Estimates, from a fitted model

Columns: ML-estimated Debye temperature [K]; ML-estimated atomic volume [Å³]; ML-estimated formation enthalpy [eV/at.]
BaCd2Bi2 | 153 32.5 -0.48
Mn0.1Fe0.9 | 437 12.03 0.00
KCr2In0.9Y0.1H4O10 | 323 12.35 -1.6
NdEu3Hg6P7 | 204 23.3 -0.65
Nb3Pd2Se9 | 201 21.1 -0.72
MgAg0.965Au0.001Cu0.004Sb0.99 | 222 22.4 -0.27
Sr2Ni3Sb | 245 20.5 -0.43
LaCu3Ir4N12 | 412 10.84 0.13
cubic Ca0.7Mg0.3TiO3 (Pm-3m, #221) | 643 10.94 -3.4
VNiHO4 | 506 10.38 -1.8
Ag0.2Ni0.8 | 365 12.10 0.07
KSe (dipotassium diselenide) | 188 35.3 -1.1
orthorhombic Ca2MnAl0.16Ga0.84O5 (Pnma, #62) | 500 12.30 -2.7
KCu3Ru4O12 | 510 10.47 -1.1
Cd3FeP3 | 267 20.4 -0.24
Tl6Co8S15 | 222 19.88 -0.44